Surrogate-model predictions for known or invented materials (not simulated directly)

Q: What does ML-r²SCAN give for MnGaCu₉Ni₇Pd₁₀ [F4̄3m, cubic]?
A: The TD is 337 K.

Task: estimate the ML-r²SCAN result for MgGa7 [Fm-3m].
Answer: TD 155 K

Q: What does ML-r²SCAN give for Ba₂AgO₂F [R3̄m, rhombohedral]?
A: The TD is 177 K.

Task: estimate the ML-r2SCAN+U result for BaHfAsO₆ [C222, orthorhombic].
Answer: TD 310 K

Q: What does ML-r2SCAN+U give for V₂(SiO₄)₃ [P2₁/c, monoclinic]?
A: The TD is 455 K.

Task: estimate the ML-r²SCAN result for Mn15GaAl4 [P4/mmm].
Answer: TD 441 K

Task: estimate the ML-r²SCAN result for Mn₁₀Fe₂Sn₃Ge₄ [P6̄2m, hexagonal].
Answer: TD 344 K

Task: estimate the ML-r²SCAN result for LaCu₃Zn₂ [Cmmm, orthorhombic].
Answer: TD 292 K

Q: What does ML-r2SCAN+U give for ZnPdW₂F₁₂ [P3̄m1, trigonal]?
A: The TD is 243 K.

Task: estimate the ML-r²SCAN result for Ti3Cu6Ag2Pt4 [Pnnm].
Answer: TD 326 K

Q: What does ML-r²SCAN give for Ti₄Mn₆Al₂Bi₂Sb [Cm, monoclinic]?
A: The TD is 324 K.

Task: estimate the ML-r²SCAN result for La₄Ni₃Cu [Pmm2, orthorhombic].
Answer: TD 148 K